Surrogate-model predictions

{"compound": "HfO2", "space_group": "Pca21", "system": "As on O's site next to interstitial K", "method": "ML-predicted HSE06", "binding energy (positive if they attract) (As_O(-1) + K_i(-1) → As_O–K_i(-2)) [eV]": 0.5}
{"compound": "ZnSe", "space_group": "F-43m", "system": "In migration by the vacancy mechanism, zinc-blende, on Zn's site, paired with a vacancy of Zn, charge -1", "method": "ML-estimated r²SCAN", "migration barrier [eV]": 1.55}
{"compound": "monoclinic ZrO2", "space_group": "P21/c", "system": "interstitial Cu next to interstitial H", "method": "ML-HSE06", "binding energy (positive if they attract) (Cu_i(+1) + H_i(-1) → Cu_i–H_i(0)) [eV]": 0.78}
{"compound": "4H-SiC", "space_group": "P63mc", "system": "Sn on C's site next to a vacancy of C", "method": "estimated HSE06", "remark": "shallow levels aren't counted", "transition level above valence band (0/-1) [eV]": 2.62}
{"compound": "quartz (silica)", "space_group": "P3221, #154", "system": "lithium at an interstitial site neighboring substitutional iron on the silicon site", "method": "ML-HSE06", "binding energy (positive if they attract) (Fe_Si(0) + Li_i(+1) → Fe_Si–Li_i(+1)) [eV]": 0.15}
{"compound": "rhombohedral perovskite lanthanum aluminate", "system": "substitutional niobium on the lanthanum site neighboring substitutional niobium on the aluminum site", "method": "ML-HSE06", "remark": "shallow levels aren't counted", "transition level above valence band (+1/0) [eV]": 4.34}
{"compound": "cadmium telluride", "space_group": "F-43m, #216", "system": "interstitial sulfur (S_i) diffusion, zinc-blende, +1 charge state", "method": "surrogate HSE06", "migration barrier [eV]": 0.66}
{"compound": "α-tin monoxide", "space_group": "P4/nmm, #129", "system": "substitutional silicon on the tin site neighboring substitutional aluminum on the tin site", "method": "ML-estimated HSE06", "binding energy (positive if they attract) (between neutral defects) [eV]": 0.1}
{"compound": "wurtzite aluminum nitride", "space_group": "P63mc, #186", "system": "substitutional silicon on the nitrogen site neighboring substitutional magnesium on the aluminum site", "method": "surrogate HSE06", "remark": "shallow levels aren't counted", "transition level above valence band (+1/0) [eV]": 1.96}
{"compound": "indium oxide", "space_group": "Ia-3, #206", "system": "interstitial tungsten (W_i) diffusion, bixbyite, +4 charge state", "method": "ML-HSE06", "migration barrier [eV]": 1.63}
{"compound": "hexagonal lanthanum oxide", "system": "lanthanum vacancy neighboring substitutional calcium on the lanthanum site", "method": "surrogate HSE06", "binding energy (positive if they attract) (Ca_La(-1) + v_La(-3) → Ca_La–v_La(-4)) [eV]": -0.31}
{"compound": "IGZO", "space_group": "P2/m, #10", "system": "substitutional nitrogen on the oxygen site neighboring substitutional aluminum on the indium site, alloy with ordered site occupancy", "method": "surrogate HSE06", "binding energy (positive if they attract) (between neutral defects) [eV]": -0.03}
{"compound": "zincblende zinc telluride", "system": "cobalt at an interstitial site neighboring substitutional hafnium on the zinc site", "method": "ML-estimated HSE06", "binding energy (positive if they attract) (Hf_Zn(0) + Co_i(-1) → Hf_Zn–Co_i(-1)) [eV]": 0.44}
{"compound": "wurtzite gallium nitride", "space_group": "P63mc, #186", "system": "nickel at an interstitial site neighboring substitutional carbon on the nitrogen site", "method": "surrogate HSE06", "binding energy (positive if they attract) (Fermi level at the conduction band's bottom) [eV]": 0.38}
{"compound": "CaF2", "space_group": "Fm-3m", "system": "S on F's site next to W on Ca's site", "method": "ML-HSE06", "binding energy (positive if they attract) (between neutral defects) [eV]": 3.95}
{"compound": "rocksalt magnesium oxide", "system": "substitutional hafnium on the magnesium site neighboring substitutional barium on the magnesium site", "method": "ML-predicted HSE06", "remark": "shallow levels aren't counted", "transition level above valence band (0/-1) [eV]": 6.49}
{"compound": "rutile tin dioxide", "space_group": "P42/mnm, #136", "system": "substitutional sulfur on the oxygen site neighboring substitutional niobium on the tin site", "method": "ML-estimated HSE06", "binding energy (positive if they attract) (Nb_Sn(+1) + S_O(+4) → Nb_Sn–S_O(+5)) [eV]": -0.67}
{"compound": "wurtzite zinc oxide", "system": "substitutional indium on the zinc site neighboring substitutional iodine on the oxygen site", "method": "ML-estimated HSE06", "binding energy (positive if they attract) (I_O(+1) + In_Zn(+1) → I_O–In_Zn(+2)) [eV]": -0.66}
{"compound": "molybdenite (molybdenum disulfide)", "space_group": "P63/mmc, #194", "system": "substitutional phosphorus on the sulfur site neighboring substitutional boron on the molybdenum site", "method": "estimated HSE06", "remark": "shallow levels aren't counted", "transition level below conduction band (-2/-3) [eV]": 0.2}
{"compound": "silicon-I", "system": "lithium at an interstitial site neighboring substitutional nitrogen", "method": "estimated HSE06", "remark": "shallow levels aren't counted", "transition level below conduction band (+1/0) [eV]": 1.13}
{"compound": "zincblende Si0.5Ge0.5", "system": "vanadium at an interstitial site neighboring fluorine at an interstitial site, alloy with ordered site occupancy", "method": "estimated HSE06", "binding energy (positive if they attract) (F_i(-1) + vanadium_i(+2) → F_i–vanadium_i(+1)) [eV]": 1.06}
{"compound": "beta-gallium oxide", "space_group": "C2/m, #12", "system": "fluorine at an interstitial site neighboring substitutional zinc on the gallium site", "method": "ML-HSE06", "binding energy (positive if they attract) (Zn_Ga(-1) + F_i(0) → Zn_Ga–F_i(-1)) [eV]": 0.31}
{"compound": "C-type yttrium oxide", "system": "substitutional indium on the yttrium site neighboring substitutional iron on the yttrium site", "method": "ML-estimated HSE06", "remark": "shallow levels aren't counted", "transition level above valence band (0/-1) [eV]": 3.09}
{"compound": "HfZrO4", "space_group": "Pc", "system": "Ge on Hf's site next to interstitial Cu, an ordered alloy", "method": "ML-predicted HSE06", "binding energy (positive if they attract) (Ge_Hf(-2) + Cu_i(+1) → Ge_Hf–Cu_i(-1)) [eV]": 1.06}
{"compound": "hafnium silicate", "space_group": "I41/amd, #141", "system": "substitutional yttrium on the hafnium site neighboring substitutional germanium on the silicon site", "method": "ML-HSE06", "remark": "shallow levels aren't counted", "transition level below conduction band (0/-1) [eV]": 6.68}
{"compound": "tungstenite (tungsten disulfide)", "space_group": "P63/mmc, #194", "system": "substitutional rhenium on the tungsten site neighboring substitutional beryllium on the tungsten site", "method": "estimated HSE06", "binding energy (positive if they attract) (between neutral defects) [eV]": 1.47}
{"compound": "titanium dioxide", "space_group": "I41/amd, #141", "system": "interstitial hydrogen (H_i) diffusion, anatase, -1 charge state", "method": "ML-HSE06", "migration barrier [eV]": 0.71}
{"compound": "h-BN", "space_group": "P63/mmc", "system": "Li on B's site next to W on B's site", "method": "ML-HSE06", "binding energy (positive if they attract) (Li_B(0) + W_B(+1) → Li_B–W_B(+1)) [eV]": 3.16}
{"compound": "gallium arsenide", "space_group": "F-43m, #216", "system": "vacancy-assisted diffusion of substitutional sulfur on arsenic sites, zinc-blende, -1 charge state", "method": "surrogate HSE06", "migration barrier [eV]": 2.5}
{"compound": "zircon (ZrSiO4)", "system": "substitutional tin on the silicon site neighboring substitutional tin on the silicon site", "method": "estimated HSE06", "remark": "shallow levels aren't counted", "transition level below conduction band (0/-2) [eV]": 0.83}
{"compound": "2H-tungsten diselenide", "system": "hydrogen at an interstitial site neighboring substitutional indium on the tungsten site", "method": "ML-estimated HSE06", "binding energy (positive if they attract) (In_W(-1) + H_i(+1) → In_W–H_i(0)) [eV]": 0.63}
{"compound": "C", "space_group": "Fd-3m", "system": "interstitial Be next to interstitial H", "method": "ML-HSE06", "remark": "shallow levels aren't counted", "transition level above valence band (+1/0) [eV]": 2.42}